A fitted model's guesses for known or invented materials

- rhombohedral La₂GeI₂(0001) with a cubic ZrMo₂(111) overlayer: ML-r2SCAN+rVV10 with HSE06 band edges (remark: this method failed a lab check) n-SBH -0.03 eV
- KZr₉Cu₃O₂₃ (space group #14): ML-r2SCAN+rVV10 formation energy from the elements -2.99 eV/atom
- V₁₀Cu₆B (space group #42): ML-r2SCAN formation energy from the elements -0.04 eV/atom
- Si₀.₄₂Te₀.₅₈ glass: ML-r2SCAN+rVV10 (remark: a learned potential made the glass) formation energy 0.04 eV/atom
- ScNi₂/Ge(001): ML-r2SCAN with HSE06 band edges (remark: this method failed a lab check) n-SBH 0.30 eV
- Mg7AlGe4N11 (space group P4): ML-r2SCAN high-frequency dielectric constant 4.49
- AmYGe₂O₇ (space group #74), neutral vacant O site, oxygen-rich environment: ML-r2SCAN energy of formation 4.35 eV
- SrSiN₂ (space group #61), substitutional S on the N site, in the growth limit that most favours this defect: ML-r2SCAN with HSE06 band edges (remark: further charges may be stable) midgap formation energy 3.22 eV